# Values estimated by a neural network (not first-principles results)

Calculations on NaAg(TaO3)2 (C2/c, no. 15) with ML-DFT-r2SCAN yield an effective mass of a hole (m*_h) of 6.3 m₀.
Calculations on Hf5Si3 on Si(001), with segregated C with ML-DFT-r2SCAN yield an interface energy per unit area of 0.94 J/m².